Calculated results with some random noise added

Q: What does approximate HSE06 give for Mg on Al's site next to Mg on Al's site in α-Al2O3?
A: The +1/0 thermodynamic level (from VBM) is 0.39 eV.

Q: What does approximate HSE06 give for B on Mg's site next to Ga on Mg's site in rock-salt MgO (remark: B_Mg–Ga_Mg(-2) has rearranged away from the named sites)?
A: The transition level for 0/-2 relative to the VBM is 5.82 eV.